Estimates from a network trained on simulations for known or invented materials

| crystal | space group | theory | predicted E_g [eV] |
|---|---|---|---|
| Zn2SbCl | I-42d | ML-hybrid DFT (HSE06) | 1.87 |
| CdMn4S5 | Imm2 | an ML model of an optimally tuned hybrid with spin-orbit coupling | 3.60 |